Neural-network predictions (not calculations).

- La5OsAl4Si5 (space group P-6m2): ML-r2SCAN ε_2 at 1 eV excluding the intraband (Drude) term 22.2
- TaIrCuAl (space group F-43m): ML-r2SCAN vibrational Helmholtz free energy at 100 K 28.5 meV/atom
- ordered W0.5Mo1.5TeOMg2 (space group P3m1): ML-r²SCAN+rVV10 vibrational zero-point energy 43.7 meV/atom
- RaAg2SiSe4 (space group I-42m): ML-r²SCAN shifted to the HSE06 gap direct absorption onset at α = 1 μm⁻¹ 2.68 eV
- MnBr2 (space group R-3m): ML-r²SCAN+U+rVV10 vibrational Helmholtz free energy at 50 K 21.3 meV/atom
- Sr2CeNpO6 (space group Fm-3m): ML-r2SCAN net magnetization 0.199 T
- La2Zr5Sn3Ir2 (space group R-3m): ML-r2SCAN atomization energy per atom with SOC 5.56 eV per atom
- ordered Zr2Sn0.5Ge0.5P (space group P-6m2): ML-r2SCAN density of states at the Fermi level 0.435 per eV per atom
- In4CuPd7F28 (space group C2): ML-r2SCAN total infrared intensity 8836 km/mol
- RbPrSe2 (space group R-3m): ML-r2SCAN average volume per atom 33.3 A^3/atom
- Cs3Sr2H4F3 (space group Immm): ML-r2SCAN DOS effective mass m_d* of the conduction band 1.31 m0
- Cs4Mg3ZnCd2Se8 (space group P-1): ML-r²SCAN+rVV10 predicted minimum direct band gap with spin-orbit coupling 2.61 eV
- Gd3ScCo4Hg4Ge8 (space group I-4m2): ML-r2SCAN net magnetization 0.004 T
- V12Bi15C2N (space group R3): ML-r2SCAN Debye temperature θ_D 178 K
- CsYOS (space group I-4m2): ML-r²SCAN+rVV10 shifted to the HSE06 gap direct contribution to the absorption coefficient at 589 nm 0.0 per μm
- TaPd6In (space group P4/mmm): ML-r2SCAN (remark: probably metallic, and in good metals electrons carry most of the heat) minimal lattice thermal conductivity (k_min) 0.90 W/m·K
- TbUN4 (space group P4/mmm): ML-r2SCAN E 228 GPa
- RbCrSn2Br8 (space group P-1): ML-r²SCAN+U+rVV10 mean-field ordering temperature 5.3 K
- rhombohedral RbLuS2(0001)/hexagonal ZnO(0001)A interface, coincidence cell 2: ML-r²SCAN+rVV10 interface dipole -2.78 eV
- Ti3Ru2Ga2 (space group P-4m2): ML-r2SCAN stiffness coefficient c13 121 GPa
- Mn14Si39Rh6 (space group P21/m): ML-r2SCAN net magnetization 0.003 T
- Sr4PdGa2 (space group R-3m): ML-r2SCAN average sound velocity 1.82 km s⁻¹
- C12H4F4S4 (space group P21/c): ML-r²SCAN+SOC valence-band spin-splitting constant 0.0000 eV Å
- Tl2BaTa2O7 (space group Pmn21): ML-r2SCAN effective e_33 along the optimum direction 2.90 C m⁻²